Crystal; Symmetry; Functional; Wavelength of the reflectance dip [nm]
Sc3PdCu2Al3; P-62m; ML-r²SCAN; 449
La3ZrAl4CoGe2Au2; P4/nmm; ML-r²SCAN; 551
Cu4Ga6In5La10; No. 65; ML-r²SCAN; 553
Ga3Y5; No. 193; ML-r²SCAN; 526
NbOTi3; No. 63; ML-r²SCAN; 435
BiCoRuY; No. 216; ML-r²SCAN; 497
AsLa5Te4; No. 139; ML-r2SCAN+rVV10; 645
AlGa2Ge; No. 63; ML-r²SCAN; 604
C3Fe2Sn2; No. 12; ML-r²SCAN; 494
Al3AuPd; No. 63; ML-r²SCAN; 619
La8NP3Te3; No. 166; ML-r²SCAN; 685
Ge2Mn3Sr; No. 194; ML-r²SCAN; 471